Ni(111)/BiOI monolayer / ML-r²SCAN+rVV10 / unrelaxed work of separation 0.68 J/m²
Tl(10-10)/InSe monolayer / ML-r²SCAN+rVV10 / unrelaxed work of separation 0.36 J/m²
Ta(110)/BiOI monolayer / ML-r²SCAN+rVV10 / unrelaxed work of separation 0.82 J/m²
AuAl2(111)/BiOCl monolayer / ML-r²SCAN+rVV10 / unrelaxed work of separation 0.35 J/m²
Sn(101)/WSSe monolayer (S side down) / ML-r²SCAN+rVV10 / unrelaxed work of separation 0.36 J/m²
monolayer antimonene on Pb(100) / ML-r²SCAN+rVV10 / unrelaxed work of separation 0.38 J/m²
TiS2/ZrSe3 monolayer / ML-r²SCAN+rVV10 / unrelaxed work of separation 0.30 J/m²
1T-TaSe2/Bi2Te3 monolayer / ML-r²SCAN+rVV10 / unrelaxed work of separation 0.27 J/m²